* monoclinic Li2CdSiSe2S2 (No. 7): ML-DFT-r2SCAN E 44.1 GPa
* tetragonal La2Hf2O5Se2 (No. 139), La vacancy (V(La)), growth conditions giving the lowest defect formation energy: ML-r2SCAN with HSE06 band edges (remark: further charges may be stable) formation energy (charge +1, Fermi level at VBM) 3.67 eV
* orthorhombic CsCuF5 (No. 71): ML-DFT-r2SCAN VB1–VB2 splitting in the spin channel of the VBM 0.339 eV
* trigonal CoSnSi2 (No. 147): ML-DFT-r2SCAN magnetic moment per atom 0.000 Bohr magnetons per atom